{"formula": "LaPd3Ga2", "sg": "#191", "xc": "ML-r2SCAN meta-GGA", "bulk modulus B_0 [GPa]": 127}
{"formula": "ZnNiFe4O8", "sg": "F-43m", "xc": "ML-r²SCAN+U", "remark": "without LO-TO splitting", "maximum zone-center phonon frequency (no LO-TO splitting) [cm⁻¹]": 662}
{"formula": "MoBO3", "sg": "#15", "xc": "ML-r²SCAN+U", "predicted energy gap [eV]": 3.6}
{"formula": "K5Te3", "sg": "#87", "xc": "ML-r²SCAN and r²SCAN+rVV10", "optical permittivity ε_opt": 4.1}